Estimates for ideal, clean interfaces

crystal & method & remark & work of separation [J/m²] \\
\hline
rhombohedral Bi (01-12)/cubic TbN (100) interface & ML-predicted r²SCAN+rVV10 & this method failed a lab check: work of separation & 0.67 \\
rhombohedral BiFeO3 (11-20)/hexagonal WSe2 (0001) interface & ML-predicted r²SCAN+rVV10 & - & 0.4 \\
hexagonal SrAgP (0001)/cubic NaI (100) interface & ML-predicted r²SCAN+rVV10 & - & 0.46 \\
rhombohedral Ca2Pt3O8 (0001)/rhombohedral B6P (0001) interface & ML-predicted r²SCAN+rVV10 & - & 4.54 \\
cubic Mo (100)/orthorhombic CaTi2O4 (021) interface & ML-predicted r²SCAN+rVV10 & - & 3.83 \\
orthorhombic IrSi (101)/tetragonal ZrO2 (101) interface & ML-predicted r²SCAN+rVV10 & this method failed a lab check: work of separation & 1.29 \\
P63/mmc Ti2AlN(0001) on I4/m Hf5Te4(100) & ML-predicted r²SCAN+rVV10 & - & 2.06 \\
tetragonal ZrS (001)/cubic CoSi2 (110) interface & ML-predicted r²SCAN+rVV10 & - & 1.89 \\